Surrogate-model predictions

Q: What does estimated HSE06 give for a nearest-neighbor pair of a Li interstitial and S in place of one O atom in o-HfO2 [Pca21]?
A: The fixed-charge binding energy (q = -1) is 0.53 eV.